B12 Ga1 Ru10 Si2(011̄2) surface [P3̄m1]; an ML model of the study of adsorption in HSE06+D4 (starting from r²SCAN+rVV10's structures); S adsorption energy (HSE06+D4) -1.8 eV
amorphous As9S91; ML-HSE (remark: a learned potential made the glass); estimated band gap Eg excluding band-tail states 3.2 eV
Ca3 Mg1 O12 Si4(111) surface [Ia3̄], from the bulk band edges; ML-r²SCAN; ionization potential (IP) 6.8 eV
As2 Ba2 Mg1 Ni1 O12 [P1̄]; ML-r²SCAN+U; shear modulus of elasticity 35 GPa
Al1 Hf2 Ti1 [Pmma]; ML-r²SCAN; shear modulus of elasticity 58 GPa
Cs1 Pb1 Sn1 [I4̄2m], Sn–Cs exchange defect, charge: 0; ML-r²SCAN; E_f (close antisite pair) 1.5 eV
Al2 Bi1 K3 S8 Sr2 [Pnma]; ML-r²SCAN; bulk modulus B0 33 GPa
Mo1 O6 Zn3 [P6₃/mcm]; ML-r²SCAN; estimated band gap 1.6 eV
Pt4 Sc1 [Immm]; ML-r²SCAN; shear modulus of elasticity 82 GPa
Hg2 Mg3 Ni10 Sb5 [Fm3̄m]; ML-r²SCAN; bulk modulus B0 124 GPa
Cr5 Si1 [P3̄m1]; ML-GGA-PBEsol; bulk modulus B0 273 GPa
Ti with Ba in solid solution (400 K); ML-r²SCAN; ΔG_seg at grain boundaries -0.7 eV
Hg1 Mg1 Zr1(112̄0) surface [P6̄2m]; ML-r²SCAN; surface energy γ 1.3 J/m^2
La1 Mn1 Sr2 Te4 [P2/m]; ML-r²SCAN+rVV10; shear modulus of elasticity 23 GPa
Ba2V(BO3)2 [P21/c]; ML-r²SCAN+U; estimated band gap 2.6 eV
Mn1 O4 Si1 Zn1 [Cmcm]; ML-r²SCAN+U and HSE06; static dielectric constant 12